Estimated by a model fitted to DFT

| Crystal | Symmetry | Case | Theory | Remark | Result |
|---|---|---|---|---|---|
| monoclinic hafnium dioxide | - | substitutional arsenic on the hafnium site neighboring an interstitial fluorine atom (As<sub>Hf</sub>–F<sub>i</sub>) | ML-predicted HSE06 | shallow levels aren't counted | transition level above valence band (0/-2) 3.48 eV |
| gallium(III) arsenide | F-43m | Pd<sub>i</sub> diffusion, zinc-blende, +2 charge state | surrogate HSE06 | - | migration barrier 0.77 eV |
| disilicon dinitride oxide | Cmc2<sub>1</sub> | substitutional iodine on the oxygen site neighboring substitutional antimony on the silicon site (IO–SbSi) | estimated HSE06 | - | binding energy (positive if they attract) (I_O(+1) + Sb_Si(+1) → I_O–Sb_Si(+2)) -0.61 eV |
| HfSiO4 | I41/amd | C on O's site next to Fe on Si's site | ML-estimated HSE06 | shallow levels aren't counted | transition level above valence band (+2/+1) 2.96 eV |
| germanium | Fd-3m | germanium-vacancy-assisted migration of germanium-site silicon, diamond-cubic, -2 charge state | surrogate r2SCAN | - | migration barrier 1.13 eV |
| diamond cubic Si | Fd-3m | interstitial C next to interstitial Li | surrogate HSE06 | - | binding energy (positive if they attract) (between neutral defects) 1.34 eV |
| β-Ga2O3 | C2/m | Mo on Ga's site next to interstitial K | estimated HSE06 | shallow levels aren't counted | transition level above valence band (+2/+1) 2.71 eV |
| h-boron nitride | P6<sub>3</sub>/mmc | substitutional silicon on the boron site neighboring substitutional tin on the boron site (SiB–SnB) | surrogate HSE06 | shallow levels aren't counted | transition level above valence band (-1/-2) 4.53 eV |
| α-quartz SiO2 | P3221 | Be on Si's site next to interstitial Be | ML-estimated HSE06 | shallow levels aren't counted | transition level above valence band (-1/-2) 6.82 eV |
| cubic Y2O3 | Ia-3 | N on O's site next to Si on O's site | ML-HSE06 | shallow levels aren't counted | transition level above valence band (+5/+3) 2.14 eV |
| A-type lanthanum(III) oxide | - | substitutional strontium on the lanthanum site neighboring substitutional tantalum on the lanthanum site (SrLa–TaLa) | ML-estimated HSE06 | shallow levels aren't counted | transition level above valence band (-1/-3) 5.13 eV |
| cubic diamond (carbon) | - | substitutional germanium dopant neighboring an interstitial iron atom (Ge<sub>C</sub>–Fe<sub>i</sub>) | ML-HSE06 | shallow levels aren't counted | transition level above valence band (0/-1) 4.38 eV |
| gallium(III) phosphide | F-43m | Au<sub>i</sub> diffusion, zinc-blende, +1 charge state | surrogate HSE06 | - | migration barrier 0.5 eV |
| tetragonal rutile stannic oxide | - | substitutional phosphorus on the oxygen site neighboring an interstitial chromium atom (P<sub>O</sub>–Cr<sub>i</sub>) | estimated HSE06 | shallow levels aren't counted | transition level above valence band (+5/+4) 0.75 eV |
| 4H-silicon carbide | - | interstitial hydrogen atom neighboring an interstitial vanadium atom | surrogate HSE06 | - | binding energy (positive if they attract) (H_i(-1) + vanadium_i(+1) → H_i–vanadium_i(0)) 1.69 eV |
| B1 magnesia | - | substitutional arsenic on the magnesium site neighboring substitutional gallium on the magnesium site (AsMg–GaMg) | surrogate HSE06 | - | binding energy (positive if they attract) (As_Mg(-1) + Ga_Mg(+1) → As_Mg–Ga_Mg(0)) 0.78 eV |